Neural-network predictions for known or invented materials (not first-principles results)

compound & symmetry & functional & reflectivity for light of wavelength 633 nm [%] \\
\hline
Y$_{3}$Hf$_{3}$CuAg$_{2}$ & P$\bar{6}$2m & ML-r2SCAN & 56.8 \\